# Learned estimates of DFT results for materials that may not exist

ReSi3(0001) surface (P63/mmc)
functional: ML-r²SCAN
hydrogen adsorption energy calculated with the r²SCAN functional: -0.54 eV

LaAlCo2Si4Pt3(001) surface (P1)
functional: ML-RPBE
hydrogen adsorption energy calculated with the RPBE functional: -0.32 eV

Li5Ga4(10-11) surface (P-3m1)
functional: ML-r²SCAN
hydrogen adsorption energy calculated with the r²SCAN functional: -0.22 eV

LiGa2AgS4 (R3), (01-15) surface
functional: ML-RPBE
hydrogen adsorption energy calculated with the RPBE functional: 0.26 eV

Al2Zn4InP2N9(111) surface (P-42m)
functional: an ML model of the study of adsorption in HSE06 (starting from r2SCAN+rVV10's structures)
HSE06 ΔE_ads(S): -1.11 eV

Mn10Fe9Rh4(001) surface (P-1)
functional: ML-RPBE
ΔE_CH3* (RPBE): 0.49 eV

Ta4CN3 (P-3m1), (10-10) surface
functional: an ML model of the study of adsorption in HSE06+D4 (starting from r2SCAN's structures)
ΔE_ads of H (HSE06-D4): -1.33 eV

PaHfN2 (Fd-3m), (100) surface
functional: ML-r²SCAN
hydrogen adsorption energy calculated with the r²SCAN functional: -0.63 eV

Y3Al2B4Sb3O18(11-1) surface (P-1)
functional: an ML model of the study of adsorption in HSE06 (starting from r2SCAN's structures)
COOH adsorption energy (HSE06): 0.01 eV

LaRhAuBi2(100) surface (P21/m)
functional: ML-RPBE
sulfur adsorption energy calculated with the RPBE functional: -1.36 eV

Fe4Te3Se(02-1) surface (P1)
functional: ML-RPBE
oxygen adsorption energy calculated with the RPBE functional: 1.08 eV

Sc5Se4(114) surface (I4/m)
functional: an ML model of the study of adsorption in HSE06+D4 (starting from r2SCAN's structures)
ΔE_ads of H (HSE06-D4): -1.02 eV

GdAl2Ga6Cu12(013) surface (Amm2)
functional: ML-RPBE
hydrogen adsorption energy calculated with the RPBE functional: -0.32 eV

MgNi4Al(131) surface (Cmmm)
functional: ML-r²SCAN
chlorine adsorption energy calculated with the r²SCAN functional: -1.86 eV

BaCu2SnSeS3 (Ama2), (010) surface
functional: ML-BEEF-vdW, on RPBE's structures
adsorption energy ΔE_N calculated with the BEEF-vdW functional: 2.04 eV

C12H8N2O7S(001) surface (Cc)
functional: an ML model of the study of adsorption in HSE06+D4 (starting from r2SCAN's structures)
ΔE_ads of O (HSE06-D4): 2.96 eV

KBaCr4S8(100) surface (Pm)
functional: an ML model of the study of adsorption in HSE06 (starting from r2SCAN+rVV10's structures)
HSE06 ΔE_ads(S): -0.03 eV

Sr6Nb4O15 (P-1), (01-1) surface
functional: ML-RPBE
oxygen adsorption energy calculated with the RPBE functional: -1.70 eV

Ni3Rh2AgAl4Bi(010) surface (Cmcm)
functional: ML-RPBE
oxygen adsorption energy calculated with the RPBE functional: 2.24 eV

Nb5Ru9Pt6(110) surface (P-1)
functional: an ML model of the study of adsorption in HSE06+D4 (starting from r2SCAN's structures)
HSE06-D4 adsorption energy of OH: -1.29 eV

K9Y3ZrSe3S11(010) surface (P21/c)
functional: an ML model of the study of adsorption in HSE06+D4 (starting from r2SCAN+rVV10's structures)
HSE06-D4 adsorption energy of CO: -0.52 eV

Ni2Ir(010) surface (Immm)
functional: ML-RPBE
hydrogen adsorption energy calculated with the RPBE functional: -0.49 eV

Mg8CuZn2 (C2/m), (151) surface
functional: an ML model of the study of adsorption in HSE06 (starting from r2SCAN's structures)
HSE06 ΔE_ads(N): -0.38 eV

Hf2Ti5Si4Ge(100) surface (P21/m)
functional: an ML model of the study of adsorption in HSE06 (starting from r2SCAN's structures)
HSE06 ΔE_ads(H): -0.83 eV